Rough figures, taken from calculations and perturbed at random

According to approximate HSE06, one Al atom in place of a host In atom adjacent to Ge on the In sublattice in bixbyite In2O3 has a neutral binding energy of 0.01 eV.

According to approximate HSE06, the nearest-neighbour pair of substitutional Ga on the Si site and a single Cr interstitial in diamond cubic Si has a binding energy for E_F pinned at the conduction band's bottom of 0.66 eV.

According to approximate HSE06, the Mg_Zr-N_O pair in m-ZrO2 (remark: the host may rearrange around N_O(+3)) has a binding energy of the pair in charge state +1 of 2.5 eV.

At the approximate HSE06 level, the first-neighbour pair formed by the Mg-on-Hf substitution and the Ti_Hf substitutional defect in o-HfO2 [Pca21] (remark: the host may rearrange around Mg_Hf–Ti_Hf(0); the host may rearrange around Mg_Hf(0)) shows a binding energy of the 0 complex of 0.85 eV.